Calculated results with some random noise added

Calculations on Ba on Hf's site next to Ba on Hf's site in monoclinic HfO2 in P21/c with approximate HSE06 (remark: Ba_Hf–Ba_Hf(-2) has rearranged away from the named sites) yield a transition level ε(0/-2) measured from the VBM of 1.84 eV.

With approximate HSE06, we obtain for a Fe_Ga-N_i pair in GaN (gallium nitride) a transition level ε(+1/0) measured from the VBM of 1.96 eV.

Calculations on a C_O-C_O pair in monoclinic ordered Hf0.5Zr0.5O2 in Pc (an ordered alloy) with approximate HSE06 (remark: a level of C_O–C_O may be missing) yield a transition level ε(-2/-4) measured from the VBM of 4.93 eV.

Calculations on a Hf_Si-F_i pair in alpha-quartz silica with approximate HSE06 (remark: Hf_Si–F_i(+1) can rearrange into a lower defect; the host may rearrange around Hf_Si–F_i(0); Hf_Si–F_i can rearrange into a lower defect; the host may rearrange around Hf_Si–F_i(+1)) yield a transition level ε(+1/0) measured from the VBM of 1.11 eV.

With approximate HSE06, we obtain for interstitial H next to interstitial O in hexagonal La2O3 in P-3m1 a transition level ε(+1/-1) measured from the VBM of 1.98 eV.

Calculations on a V_Si-O_i pair in beta-silicon nitride with approximate HSE06 (remark: v_Si–O_i(-2) can rearrange into a lower defect; v_Si–O_i can rearrange into a lower defect) yield a transition level ε(-2/-3) measured from the VBM of 3.06 eV.

With approximate HSE06, we obtain for Zr on In's site next to interstitial F in bixbyite In2O3 in Ia-3 a transition level ε(+1/0) measured from the VBM of 0.93 eV.

With approximate HSE06, we obtain for a Mg_Ga-Si_As pair in GaAs (gallium arsenide) a transition level ε(-1/-2) measured from the VBM of 0.6 eV.

Calculations on As on Si's site next to Si on C's site in 4H-SiC in P63mc with approximate HSE06 (remark: As_Si–Si_C(+1) can rearrange into a lower defect; As_Si–Si_C can rearrange into a lower defect) yield a transition level ε(+1/-1) measured from the VBM of 3.19 eV.

Calculations on a Sb_Si-Si_i pair in Si (silicon) with approximate HSE06 (remark: the host may rearrange around Sb_Si–Si_i(-1)) yield a transition level ε(0/-1) measured from the VBM of 0.55 eV.

With approximate HSE06, we obtain for a Si_Al-Zn_Al pair in alpha-alumina in R-3c a transition level ε(0/-2) measured from the VBM of 7.01 eV.

With approximate HSE06, we obtain for a Li_Zn-Li_Zn pair in monoclinic InGaZnO4 (IGZO) in P2/m (an ordered alloy) (remark: the host may rearrange around Li_Zn–Li_Zn(+1); a lower state of Li_Zn–Li_Zn(+1) may be missing; the host may rearrange around Li_Zn–Li_Zn(0)) a transition level ε(+1/0) measured from the VBM of 0.43 eV.

With approximate HSE06, we obtain for Ca on La's site next to N on O's site in rhombohedral LaAlO3 in R-3c (remark: the host may rearrange around Ca_La–N_O(+1)) a transition level ε(+1/-1) measured from the VBM of 1.61 eV.

With approximate HSE06, we obtain for a V_O-H_i pair in argutite (germanium dioxide) (remark: the atom fills the vacancy; at or just beyond a band edge in HSE06) a transition level ε(+1/-1) measured from the VBM of 4.21 eV.

With approximate HSE06, we obtain for an Al_Sc-H_i pair in cubic scandium oxide in Ia-3 (remark: Al_Sc–H_i(-1) is lower with its parts further apart) a transition level ε(+1/-1) measured from the VBM of 3.86 eV.

With approximate HSE06, we obtain for a F_O-V_Ga pair in monoclinic gallium oxide a transition level ε(-1/-2) measured from the VBM of 2.24 eV.

Calculations on a Be_Ga-Ga_Sb pair in GaSb (gallium antimonide) with approximate HSE06 yield a transition level ε(-1/-3) measured from the VBM of 1.13 eV.

With approximate HSE06, we obtain for a La_Hf-Ti_Hf pair in zircon-type hafnium silicate a transition level ε(-2/-3) measured from the VBM of 6.7 eV.

Calculations on Cl_S in molybdenite (molybdenum disulfide) in P6_3/mmc with approximate HSE06 yield a transition level ε(+1/0) measured from the VBM of 0.54 eV.

Calculations on a P_Se-V_W pair in 2H-tungsten diselenide with approximate HSE06 (remark: P_Se–v_W(+1) can rearrange into a lower defect; P_Se–v_W(0) can rearrange into a lower defect; P_Se–v_W can rearrange into a lower defect) yield a transition level ε(+1/0) measured from the VBM of -0.13 eV.

Calculations on a Ca_Al-Li_Al pair in AlN (aluminum nitride) with approximate HSE06 yield a transition level ε(0/-2) measured from the VBM of 1.92 eV.

Calculations on a Sr_Zr-H_i pair in monoclinic zirconia with approximate HSE06 yield a transition level ε(-1/-3) measured from the VBM of 4.62 eV.

With approximate HSE06, we obtain for a V_Sn-H_i pair in rutile tin dioxide (remark: v_Sn–H_i can rearrange into a lower defect) a transition level ε(-2/-3) measured from the VBM of 3.12 eV.

With approximate HSE06, we obtain for As on B's site next to As on B's site in cubic BAs in F-43m (remark: at or just beyond a band edge in HSE06) a transition level ε(0/-1) measured from the VBM of 1.74 eV.

With approximate HSE06, we obtain for a Ga_Sn-V_O pair in α-tin monoxide a transition level ε(+1/-1) measured from the VBM of 0.66 eV.

Calculations on Na on Ca's site next to a vacancy of F in CaF2 in Fm-3m with approximate HSE06 yield a transition level ε(+1/0) measured from the VBM of 0.32 eV.